Estimated by a model fitted to DFT

compound	method	remark	work of separation [J/m²]
CeO2(111)/K3Bi(0001) interface	ML-estimated r²SCAN+rVV10	-	0.66
FePt(001)/PrOBr(001) interface	ML-estimated r²SCAN+rVV10	this method failed a lab check: work of separation	0.71
HfIr3(100)/hexagonal Co(0001) interface	ML-estimated r²SCAN+rVV10	-	4.76
Ta2N(10-10)/InBO3(10-11) interface	ML-estimated r²SCAN+rVV10	this method failed a lab check: work of separation	2.83
TmTl(110)/MoSi2(001) interface	ML-estimated r²SCAN+rVV10	-	2.6
NbBO4(110)/KCuO2(010) interface	ML-estimated r²SCAN+rVV10	-	0.27
TiSi(001)/Nb(100) interface	ML-estimated r²SCAN+rVV10	-	3.9
HoRh(110)/Rh2P(111) interface	ML-estimated r²SCAN+rVV10	-	3.05